Estimated by a model fitted to DFT

YF3 (Pnma), N migration by the vacancy mechanism, orthorhombic, on F's site, paired with a vacancy of F, charge -1 | ML-estimated HSE06 | migration barrier: 0.88 eV
gallium phosphide GaP, interstitial Pt diffusion, net charge 0 | ML-estimated r2SCAN | migration barrier: 0.67 eV
scandium oxide Sc₂O₃ (Ia3̄, #206), interstitial Fe diffusion, bixbyite, doubly positive | ML-r2SCAN | migration barrier: 1.28 eV
HfO2 (P21/c), B migration by the interstitial mechanism, monoclinic, charge +1 | ML-r2SCAN | migration barrier: 1.28 eV
indium phosphide InP, interstitial Ag diffusion, doubly positive | ML-r2SCAN | migration barrier: 0.54 eV
Si, diffusion of Si-site C via Si vacancies, singly positive | surrogate r2SCAN | migration barrier: 2.73 eV
gallium nitride GaN, interstitial Zr diffusion, net charge 0 | ML-predicted HSE06 | migration barrier: 1.6 eV
aluminum nitride AlN, diffusion of Al-site Re via Al vacancies, triply negative | surrogate HSE06 | migration barrier: 2.95 eV